# Machine-learning estimates for known or invented materials (not simulated directly)

Ti20.3Zr10Si3O66.7 glass
functional: ML-r2SCAN+rVV10
remark: a learned potential made the glass
per-atom formation energy: -3.38 eV/atom

junction between BiScxLu1−xO3 (x = 0.5) and BaSnxGe1−xO3 (x = 0.5), (001) orientation, at the in-plane lattice constant of PbZr0.75Sn0.25O3
functional: an ML model of a dielectric-dependent hybrid with spin–orbit coupling
remark: this method failed a lab check
conduction band step from BiSc0.5Lu0.5O3 to BaSn0.5Ge0.5O3: -2.67 eV